Learned estimates of DFT results for materials that may not exist (not first-principles results)

Task: estimate the ML-r2SCAN+rVV10 result for the iridium(001)–yttrium phosphate (100) interface (remark: this method failed a lab check).
Answer: work of separation 1.02 J/m²

Task: estimate the ML-DFT (r2SCAN) result for $\mathrm{Vac_{N}}^{×}$ in monoclinic ZrTi$_{3}$N$_{3}$ (zirconium titanium nitride) (Cm, No. 8) (μ_N at the N-rich limit).
Answer: formation energy 3.82 eV

Q: What does ML-r2SCAN+U and HSE06 give for cubic FeRh$_{2}$O$_{4}$ (iron rhodium oxide) (Fd-3m, No. 227)?
A: The electronic permittivity is 6.55.

Q: What does ML-DFT (r2SCAN) give for orthorhombic Ag$_{2}$InTe$_{3}$ (silver indium telluride) (Imm2, No. 44)?
A: The plasma frequency is 2.71 eV.

Q: What does ML-r2SCAN+rVV10 give for monoclinic Na$_{2}$Sr$_{3}$P$_{4}$ (sodium strontium phosphide) (P2$_{1}$/c, No. 14) (remark: without LO-TO splitting)?
A: The highest zone-center phonon frequency is 415 cm⁻¹.

Task: estimate the ML-DFT (r2SCAN) result for amorphous SiO2/HfO2 with an oxide layer of 50% Al and 50% Ga (remark: a learned potential made the glass; this method failed a lab check; the HfO2 is largely crystalline).
Answer: threshold shift 0.166 V

Task: estimate the ML-DFT (r2SCAN) result for tetragonal intermetallic CaZn$_{6}$Ga$_{2}$ (P4/mmm, No. 123).
Answer: formation energy -0.21 eV per atom

Q: What does ML-DFT (r2SCAN) give for amorphous Ni91Hf6Co3 (remark: a learned potential made the glass)?
A: The formation energy is 0.02 eV/atom.

Q: What does ML-r2SCAN+rVV10 give for monoclinic C$_{6}$H$_{20}$Cl$_{2}$N$_{4}$O$_{4}$S (C2/c, No. 15)?
A: The hole mass is 13.4 m_e.

Task: estimate the ML-DFT (r2SCAN) result for non-crystalline SiO$_{2}$–Al$_{2}$O$_{3}$–Y$_{2}$O$_{3}$ (57.1 mol% SiO$_{2}$, 22.1 mol% Al$_{2}$O$_{3}$, 20.7 mol% Y$_{2}$O$_{3}$) (remark: a learned potential made the glass).
Answer: formation energy -3.25 eV/atom

Task: estimate the ML-DFT (r2SCAN) result for orthorhombic AgGeInS₄ (Imma, no. 74).
Answer: electronic permittivity by r2SCAN 8.4

Task: estimate the ML-hybrid DFT (HSE06) result for $\mathrm{O_{F}}$ in tetragonal BaNaOF (P4/nmm, No. 129) (remark: further charges may be stable).
Answer: transition level above valence band (0/-1) 1.08 eV